Estimates, from a fitted model

compound | ML-estimated highest phonon frequency [cm⁻¹]
Ta3.8V0.2Pd3Te16 = 222
Ge1 Zn2 = 188
Sb1 Sc2 Si2 = 403
Ta3Bi = 215
Ag2 I2 O3 Ta1 = 802
Au1 Cd1 Sr1 = 145
Cs2 F6 Y2 = 377
Ge2 In6 Pt1 S9 = 367
C1 Mn4 N4 = 1541
Al2 As3 B1 = 609
Cr1 Mg2 O6 Pr1 = 817
AgCNO0.4S0.6 = 2222
Er3 H9 O10 Zn1 = 3348
Eu0.4Ca0.6MnO3 = 686
Im-3 SmFe4Zn3O12 = 655
Sr2TlCo0.25Cu0.75O5.24 = 656